crystal	space group	method	total (electronic + ionic) dielectric constant
Ag2GeTeS2	Imm2	ML-r2SCAN and r2SCAN+rVV10	12
LiAl(SN₂)₂	Pbcn	ML-r²SCAN	11
Ba₃Ca₄Y₂Te₆S₄	Cc	ML-r2SCAN and r2SCAN+rVV10	14
GeSe	Pnma	ML-r2SCAN and r2SCAN+rVV10	19
RbAgCdTe₂	I-4m2	ML-r2SCAN and r2SCAN+rVV10	12
BeTiGeO₅	Pnma	ML-r²SCAN	14
La₃Fe₅O₁₂	Ia-3d	ML-r2SCAN and HSE06	17
Mg₉ZnNi₂O₁₂	I4/mmm	ML-r2SCAN+U, with HSE06's ε∞	10
Li₃Cd₂SiAs	Pmn2₁	ML-r²SCAN	26
YMo₂BiO₉	P-1	ML-r²SCAN	17
BNb₃O₆	P6₃/mcm	ML-HSE	12
MgIn₂P₂	P6₃/mmc	ML-r2SCAN and r2SCAN+rVV10	25
CuHfF₆	P-1	ML-PBEsol+U	7
K₃ZnO₃	P-1	ML-PBEsol+U	9
Ca2ZrBiO6	R3	ML-r²SCAN	23
ordered MgSe₀.₅S₀.₅	P3m1	ML-r²SCAN	7